According to ML-r2SCAN+U+rVV10, ZrCaCl6 in Pc has an electron band mass of 6.7 mₑ.

At the ML-r2SCAN with hybrid band edges level, InP covered by a-Al0.8Sc0.2O0.91N0.39 (remark: a learned potential made the glass; this method failed a lab check) shows a CBO (insulator relative to the semiconductor) of 2.49 eV.

According to ML-r2SCAN+D4, Al4Te3Se3 in R3m has a B_0 of 32.6 GPa.

At the ML-r2SCAN meta-GGA level, Ga8Mg14La3Ba3 in I4/mmm shows a room-temperature resistivity of 76 μΩ-cm.